Surrogate-model predictions

## Ba2BiSbO6(01-12) [R-3]/RbF(100) [Fm-3m] junction
estimated r2SCAN+rVV10 results
work of separation per unit area: 0.55 J/m^2

## BaTiO3(110) [P4mm]/MgWO4(010) [P2/c] junction
estimated r2SCAN+rVV10 results
work of separation per unit area: 0.85 J/m^2